crystal & space group & functional & formation energy [eV/atom] \\
\hline
La$_2$Co$_{10}$Ge$_9$C & R3m & ML-r²SCAN & -0.21 \\
Cu$_4$GaTe$_5$ (copper gallium telluride) & R3m & ML-r2SCAN+rVV10 & -0.13 \\
Se2Si2O7 & C2 & ML-r²SCAN & -1.85 \\
K2MoBr6 & I4/m & ML-r2SCAN+U+rVV10 & -1.27 \\
Ba$_3$TiO$_5$ (barium titanium oxide) & P4/ncc & ML-HSE & -2.99 \\
Sc$_3$P$_2$ (scandium phosphide) & P3m1 & ML-r2SCAN+rVV10 & -1.42 \\
NiIrTe$_4$ (nickel iridium telluride) & P2/m & ML-r2SCAN+rVV10 & -0.29 \\
Cr2Ag2PdPt2 & F-43m & ML-r²SCAN & -0.15 \\